Estimated by a model fitted to DFT

Compound & Method & Remark & Work of separation [J/m²] \\
\hline
R-3m Sb(0001) on P63/mmc NiSb(10-10) & ML-estimated r2SCAN+rVV10 & - & 0.51 \\
molybdenum phosphide (0001)/YCu5(11-21) interface & ML-estimated r2SCAN+rVV10 & - & 3.76 \\
Fe3Al2Si4(021)/zinc germanium arsenide (110) interface & ML-estimated r2SCAN+rVV10 & this method failed a lab check: work of separation & 1.73 \\
lithium(110)/Ca4As2O(101) interface & ML-estimated r2SCAN+rVV10 & this method failed a lab check: work of separation & 0.91 \\
LaMg2(110)/rhodium(100) interface & ML-estimated r2SCAN+rVV10 & - & 4.1 \\
HfMo2(110)/magnesium(0001) interface & ML-estimated r2SCAN+rVV10 & - & 2.76 \\
titanium aluminide (110)/sodium(100) interface & ML-estimated r2SCAN+rVV10 & - & 0.86 \\
Pnma SrRuO3(010) on P6/mmm FeSn(10-10) & ML-estimated r2SCAN+rVV10 & - & 2.14 \\
triclinic HZO(001) [baddeleyite (001)]/hexagonal cadmium selenide (10-10) interface & ML-estimated r2SCAN+rVV10 & - & 0.53 \\
Nb(110) on OsB2(110) (ruthenium diboride structure) & ML-estimated r2SCAN+rVV10 & this method has passed no lab check, and failed one on pairs that react & 4.96 \\
cubic zirconia(110)/SrCaGe(100) interface & ML-estimated r2SCAN+rVV10 & - & 1.31 \\
P-3m1 ZrTe2(0001) on R-3m PtCoO2(01-12) & ML-estimated r2SCAN+rVV10 & - & 0.63 \\
I-43d Y2C3(100) on Pm-3m TmAu(100) & ML-estimated r2SCAN+rVV10 & - & 2.74 \\
P-31m SrSb2O6(10-12) on Fm-3m PbTe(100) & ML-estimated r2SCAN+rVV10 & - & 0.58 \\
yttrium tetraboride (100)/1T'-MoTe2(001) interface & ML-estimated r2SCAN+rVV10 & - & 0.98 \\
Pm-3m ScPt(111) on Cmce KO(111) & ML-estimated r2SCAN+rVV10 & this method failed a lab check: work of separation & 1.47 \\